Estimates, from a fitted model

For each compound: ML-estimated band gap [eV]; ML-estimated bulk modulus [gigapascals]; ML-estimated Debye temperature θ_D [K]; ML-estimated highest optical phonon frequency [cm⁻¹]; ML-estimated static dielectric constant
NbSnTe$_{0.2}$Pt$_{0.8}$ 0.72 139 293 225 27.0
MgBiBSe4 [C2/m] 1.47 30.6 187 753 23.0
Bi$_{2}$Ta$_{3}$Y$_{2}$Yb$_{3}$O$_{18}$ 3.60 141 387 826 29.1
Zn8.007Sn1.6344Si0.4086Y7.949Se24 1.88 49.9 236 335 12.6
Co2.32Fe0.68Sn2S2 0.22 114 364 391 34.6
BiI$_{0.1}$Br$_{0.9}$ 0.31 19.5 108 148 26.8
monoclinic La$_{2}$Ti$_{0.37}$CoIr$_{0.63}$O$_{6}$ [P2$_{1}$/c] 0.39 158 356 679 22.6
rhombohedral Sb$_{2}$Te$_{2.67}$O$_{0.33}$ [R$\bar{3}$m] 0.39 38.5 169 245 197
Na$_{2}$Mg$_{0.25}$Mn$_{0.75}$C$_{2}$O$_{6}$ 4.61 70 467 1470 7.7
monoclinic AuRbF$_{3}$ [C2/m] 1.94 31.8 169 511 8.7
Li$_{0.95}$Ag$_{0.05}$Te$_{2}$O$_{6}$ 2.67 85 393 833 15.0
ZnBeRbBSe$_{4}$ 3.23 34.0 231 762 7.9
monoclinic HgIO$_{3}$ [P2$_{1}$] 3.12 33.4 177 751 11.9
Cs$_{2}$KRh$_{0.97}$Co$_{0.03}$C$_{6}$N$_{6}$ 6.14 19.1 180 2166 5.3
Sc$_{0.8}$Y$_{0.2}$NiSb 0.20 105 388 252 20.7
Bi$_{2}$Sr$_{3}$S$_{7}$ 1.37 44.4 233 316 36.5